Values estimated by a neural network:

With ML-r2SCAN+rVV10, we obtain for amorphous C52Si29B19 at 1.547 g/cm³ (remark: a learned potential made the glass) a Young's modulus (Y) of 98 GPa.
With ML-r2SCAN meta-GGA, we obtain for the (001) surface of LaTi3C3As [P4/nmm] a surface energy of 0.59 J m⁻².
Calculations on a neutral Ba vacancy defect ($\mathrm{Vac_{Ba}}$) in Ba$_{2}$IrSc$_{8}$ [#123] (Ba-rich conditions) with ML-r2SCAN meta-GGA yield an energy of formation of 1.18 eV.
Calculations on LiTlSeO$_{4}$ [#194] with ML-r2SCAN and HSE06 yield a static ε$_{r}$ of 15.5.
With ML-r2SCAN meta-GGA, we obtain for Y$_{2}$ZnIn$_{2}$ [#12] an estimated band gap of 0.00 eV.
With ML-r2SCAN meta-GGA, we obtain for Ni3Ge on ZnO(10-10) an interface energy E$_{int}$ of 1.54 J m⁻².
With ML-r2SCAN+rVV10, we obtain for the (2 0 1) surface of Mg$_{2}$Sn$_{2}$As$_{3}$P [#5] an ionization energy of 5.22 eV.
With ML-r2SCAN meta-GGA, we obtain for BaNb$_{3}$N$_{2}$As$_{2}$ [#99] an estimated band gap of 0.00 eV.
With ML-r2SCAN meta-GGA, we obtain for Au3Ni on amorphous ZrO2 (remark: a learned potential made the glass; this method failed a lab check) an effective work function (EWF) of 4.68 eV.
With ML-r2SCAN+U, we obtain for the (3 3 1) surface of Ba$_{2}$CoUO$_{6}$ [#225] (from the bulk band edges) an ionization energy of 4.96 eV.
Calculations on the (1 1 2) surface of Yb$_{2}$Ho$_{2}$ZrGeIr$_{18}$ [#123] with ML-RPBE yield a DFT (RPBE) adsorption energy for O* of -0.30 eV.
With ML-r2SCAN+U, we obtain for the (0 1 0) surface of monoclinic CsCoPO$_{4}$ (from the bulk band edges) an ionization energy of 5.40 eV.
Calculations on Rh2Ge3 [P-31m] with ML-r2SCAN meta-GGA yield an estimated band gap of 0.00 eV.
With ML-r2SCAN+rVV10, we obtain for RbLiNpSe$_{3}$ [#63] a formation energy from the elements of -1.62 eV/atom.
Calculations on monolayer BiOBr on NbC(100) with ML-r2SCAN+rVV10 with HSE06 band edges (remark: this method failed a lab check) yield an n-type SBH of -0.55 eV.
With ML-r2SCAN+rVV10 with HSE06 band edges, we obtain for tetragonal titanium aluminide (101) on an orthorhombic magnesium tetraboride (100) substrate (remark: this method failed a lab check) an n-type SBH of 0.95 eV.
With ML-r2SCAN meta-GGA, we obtain for the Zr$_{3}$Si$_{2}$/gallium nitride (0001) metal-semiconductor junction an interface energy E$_{int}$ of 0.04 J m⁻².
Calculations on CaPtIn$_{2}$ [#24] with ML-r2SCAN meta-GGA yield a bulk modulus of 73 GPa.
Calculations on an isolated La solute atom in Re [#217] with ML-r2SCAN meta-GGA yield an impurity solution energy relative to its pure element of 4.35 eV.
With ML-r2SCAN+rVV10, we obtain for Sr(111) on C(0001) (graphite structure) (remark: this method failed a lab check) a separation work of 0.94 J m⁻².
Calculations on the β-(Al$_{0.75}$Ga$_{0.25}$)$_{2}$O$_{3}$/β-(Al$_{0.75}$In$_{0.25}$)$_{2}$O$_{3}$ interface, strained to β-AlIn$_{0.5}$Ga$_{0.5}$O$_{3}$ (010) with an ML model of a dielectric-dependent hybrid + SOC (remark: this method failed a lab check) yield a band offset VBM(first layer) − VBM(second layer) of 0.12 eV.
Calculations on an isolated Cu solute atom in fcc Zn with ML-r2SCAN meta-GGA yield an impurity solution energy relative to its pure element of 0.06 eV.
Calculations on Pd/Ge site exchange in Pd$_{3}$Ge$_{7}$ [#229] (charge: 0) with ML-r2SCAN meta-GGA yield a total energy change on exchanging the positions of two nearby atoms of 1.01 eV.
With ML-r2SCAN meta-GGA, we obtain for the (1 1 6) surface of V$_{4}$MoFe [#123] a surface energy of 2.92 J m⁻².
With ML-r2SCAN meta-GGA, we obtain for a crystalline Nb$_{3}$TiN$_{4}$ gate electrode on alumina (remark: a learned potential made the glass) a work of separation W$_{sep}$ without relaxation of 1.22 J m⁻².
Calculations on the K$_{0.5}$Ag$_{0.5}$NbO$_{3}$/LaAl$_{0.25}$Sc$_{0.75}$O$_{3}$ interface, strained to KNb$_{0.75}$Sb$_{0.25}$O$_{3}$ (001) with an ML model of a dielectric-dependent hybrid + SOC (remark: this method failed a lab check) yield a band offset VBM(first layer) − VBM(second layer) of 0.36 eV.
With ML-r2SCAN meta-GGA, we obtain for melt-quenched amorphous SnYON (29.7 at.% Sn, 12.7 at.% Y, 15.5 at.% O and 42 at.% N) (remark: a learned potential made the glass) a zero-frequency dielectric constant of 20.3.
With ML-r2SCAN meta-GGA, we obtain for Fe3Ir4Ga [P4/mmm] a G of 105 GPa.
With ML-DFT (PBEsol), we obtain for V$_{15}$Ir [#221] an electrical resistivity at 300 K of 22.9 μΩ cm.
Calculations on Zn4Ti3Ge3O16 [P1] with ML-r2SCAN meta-GGA yield a r2SCAN electronic dielectric constant of 4.53.
Calculations on KYHfGa$_{3}$S$_{7}$ [#1] with ML-HSEsol (remark: without LO-TO splitting) yield an ω$_{max}$(Γ) of 396 cm⁻¹.
Calculations on O solute in Pt at 600 K with ML-r2SCAN meta-GGA yield a grain-boundary segregation free energy ΔG$_{seg}$ of -0.52 eV.